Surrogate-model predictions for materials that may not exist (not first-principles results)

At the ML-r2SCAN, quasi-harmonic to first order level, Cu₃Si (tricopper silicide) (space group I4/mmm) shows a mean linear thermal expansion at 300 K by r2SCAN of 17 10⁻⁶/K. At the ML-r2SCAN+rVV10 level, Mo₂Se (space group P312) shows a mean linear thermal expansion at 300 K of 10 ppm/K.